Properties predicted by machine learning for real and hypothetical materials (not simulated directly).

When orthorhombic Ga₂GeMgN₄ (Cmc2₁) is calculated with ML-r2SCAN+rVV10, the estimated energy gap is 2.48 eV.